Calculated results with some random noise added

1. wurtzite GaN, Ge substituting for Ga as a nearest neighbour of the Cd_Ga substitutional defect: approximate HSE06 E_C − ε(+1/0) 3.33 eV
2. silicon, N at a Si site next to a S atom occupying a Si site: approximate HSE06 binding energy (positive if they attract) (between neutral defects) 2.15 eV
3. monoclinic HfO2 [P21/c], substitutional Al on the Hf sublattice next to La substituting for Hf: approximate HSE06 (remark: the host may rearrange around Al_Hf–La_Hf(+1); a lower state of Al_Hf–La_Hf(+1) may be missing; the host may rearrange around Al_Hf(+1)) binding energy of the +1 complex 2.28 eV
4. 4H-SiC, Ge substituting for Si next to a V_Si vacancy: approximate HSE06 (remark: Ge_Si–v_Si(0) can rearrange into a lower defect; Ge_Si–v_Si can rearrange into a lower defect; v_Si can rearrange into a lower defect) binding energy (positive if they attract) (between neutral defects) -0.07 eV
5. β-Ga2O3, F_O substitution next to a Ti atom occupying a Ga site: approximate HSE06 stabilization energy of the pair in F_O(+1) + Ti_Ga(0) → F_O–Ti_Ga(+1) 0.08 eV
6. HfZrO4 [Pc], Ti replacing a Hf atom beside Al substituting for Zr, an ordered alloy: approximate HSE06 ε(-1/-2) measured down from the conduction band edge 1.38 eV
7. La2O3, vacancy-assisted Mg on La sites (with V_La), q = -4, hexagonal: approximate r2SCAN (remark: The guest and the vacancy have formal charges of one sign, so they may repel, and be kept together only by the definition) migration barrier (within the (0 0 1) plane) 1.41 eV
8. crystalline InGaZnO4, with Ga and Zn ordered in rows, complex of one Hf atom in place of a host In atom and Mg at a site normally held by Zn at nearest-neighbour separation: approximate HSE06 binding energy (positive if they attract) (Hf_In(+1) + Mg_Zn(0) → Hf_In–Mg_Zn(+1)) 0.11 eV
9. α-Al2O3, complex of a C atom occupying an Al site and Si substituting for Al: approximate HSE06 (remark: C_Al–Si_Al(-2) has rearranged away from the named sites; the host may rearrange around C_Al–Si_Al(-2)) transition level above valence band (-1/-2) 5.57 eV